# Learned estimates of DFT results for known or invented materials (not simulated directly)

We ran ML-HSE06 with spin–orbit coupling on the In0.6875Al0.3125As0.6875Sb0.3125/Al0.4375Ga0.5625As0.5625Sb0.4375 heterojunction (substrate: GaAs(001)) (remark: this method failed a lab check) and found that its electron barrier from the first layer into the second is 0.5 eV.
When the In0.8125Ga0.1875As/Zn0.25Mg0.75S heterojunction (substrate: GaAs(001)) is calculated with ML-HSE06 with spin–orbit coupling (remark: this method failed a lab check), the electron barrier from the first layer into the second is 1.1 eV.
When the In0.1875Al0.8125As0.8125P0.1875/Al0.625Ga0.375As0.5625Sb0.4375 heterojunction (substrate: GaSb(001)) is calculated with ML-HSE06 with spin–orbit coupling (remark: this method failed a lab check), the electron barrier from the first layer into the second is 0.3 eV.
We ran ML-HSE06 with spin–orbit coupling on In0.8125Ga0.1875As0.6875P0.3125/Zn0.3125Mg0.6875Se on InP(001) (remark: this method failed a lab check) and found that its electron barrier from the first layer into the second is 0.9 eV.
We ran ML-HSE06 with spin–orbit coupling on the In0.4375Ga0.5625As0.375Sb0.625/GaAs0.625Sb0.375 heterojunction (substrate: InP(001)) (remark: this method failed a lab check) and found that its electron barrier from the first layer into the second is 0.0 eV.
We ran ML-HSE06 with spin–orbit coupling on the In0.4375Ga0.5625Sb/AlAs0.5625Sb0.4375 heterojunction (substrate: InAs0.6875P0.3125(001)) (remark: this method failed a lab check) and found that its electron barrier from the first layer into the second is 0.1 eV.
When the In0.3125Al0.375Ga0.3125As/Ge heterojunction (substrate: GaAs(110)) is calculated with ML-HSE06 with spin–orbit coupling (remark: this method failed a lab check), the electron barrier from the first layer into the second is -0.1 eV.
When GaAs/Al0.0625Ga0.9375As on GaAs(110) is calculated with ML-HSE06 with spin–orbit coupling (remark: this method failed a lab check), the electron barrier from the first layer into the second is 0.0 eV.
When In0.1875Al0.8125As0.875Sb0.125/In0.6875Al0.3125As0.4375P0.5625 on InP(001) is calculated with ML-HSE06 with spin–orbit coupling (remark: this method failed a lab check), the electron barrier from the first layer into the second is -0.3 eV.
We ran ML-HSE06 with spin–orbit coupling on the In0.375Al0.625P/Si0.3125Ge0.6875 heterojunction (substrate: ZnSe(110)) (remark: this method failed a lab check) and found that its electron barrier from the first layer into the second is -0.1 eV.
We ran ML-HSE06 with spin–orbit coupling on the In0.4375Al0.1875Ga0.375P/Al0.5625Ga0.4375As0.5Sb0.5 heterojunction (substrate: GaP0.6875Sb0.3125(001)) (remark: this method failed a lab check) and found that its electron barrier from the first layer into the second is -0.1 eV.
We ran ML-HSE06 with spin–orbit coupling on the Al0.0625Ga0.9375As/AlAs0.875P0.125 heterojunction (substrate: Ge(110)) (remark: this method failed a lab check) and found that its electron barrier from the first layer into the second is 0.0 eV.
We ran ML-HSE06 with spin–orbit coupling on Hg0.9375Mg0.0625S0.875Te0.125/Zn0.1875Cd0.8125S0.375Se0.625 on ZnS0.125Te0.875(001) (remark: this method failed a lab check) and found that its electron barrier from the first layer into the second is 0.9 eV.
We ran ML-HSE06 with spin–orbit coupling on MgS0.3125Se0.6875/In0.4375Al0.0625Ga0.5As on InP(001) (remark: this method failed a lab check) and found that its electron barrier from the first layer into the second is -0.9 eV.
We ran ML-HSE06 with spin–orbit coupling on the Hg0.375Cd0.625Te/CdTe heterojunction (substrate: CdTe(001)) (remark: this method failed a lab check) and found that its electron barrier from the first layer into the second is 0.5 eV.
We ran ML-HSE06 with spin–orbit coupling on In0.3125Ga0.6875As/In0.9375Al0.0625P on InP(001) (remark: this method failed a lab check) and found that its electron barrier from the first layer into the second is 0.4 eV.
We ran ML-HSE06 with spin–orbit coupling on the In0.8125Al0.1875As/GaAs0.75P0.25 heterojunction (substrate: GaAs0.75P0.25(001)) (remark: this method failed a lab check) and found that its electron barrier from the first layer into the second is 0.5 eV.
We ran ML-HSE06 with spin–orbit coupling on the In0.5Ga0.5Sb/MgSe0.3125Te0.6875 heterojunction (substrate: GaSb(001)) (remark: this method failed a lab check) and found that its electron barrier from the first layer into the second is 0.8 eV.
When the Al0.3125Ga0.6875As0.25Sb0.75/In0.375Al0.625Sb heterojunction (substrate: InAs(001)) is calculated with ML-HSE06 with spin–orbit coupling (remark: this method failed a lab check), the electron barrier from the first layer into the second is 0.4 eV.
When Al0.0625Ga0.9375As0.4375Sb0.5625/In0.625Al0.25Ga0.125P on Al0.5625Ga0.4375As0.25Sb0.75(001) is calculated with ML-HSE06 with spin–orbit coupling (remark: this method failed a lab check), the electron barrier from the first layer into the second is 0.1 eV.
We ran ML-HSE06 with spin–orbit coupling on the Al0.3125Ga0.6875As/Si0.9375Sn0.0625 heterojunction (substrate: GaAs(110)) (remark: this method failed a lab check) and found that its electron barrier from the first layer into the second is -0.5 eV.
When the Si0.75Ge0.25/Si0.1875Ge0.8125 heterojunction (substrate: Si0.25Ge0.75(001)) is calculated with ML-HSE06 with spin–orbit coupling (remark: this method failed a lab check), the electron barrier from the first layer into the second is 0.5 eV.
When the ZnSe/In0.25Al0.75P0.5Sb0.5 heterojunction (substrate: MgSe0.1875Te0.8125(110)) is calculated with ML-HSE06 with spin–orbit coupling (remark: this method failed a lab check), the electron barrier from the first layer into the second is 0.6 eV.
We ran ML-HSE06 with spin–orbit coupling on the Si0.90625Sn0.09375/In0.8125Al0.1875P heterojunction (substrate: Ge(110)) (remark: this method failed a lab check) and found that its electron barrier from the first layer into the second is 0.4 eV.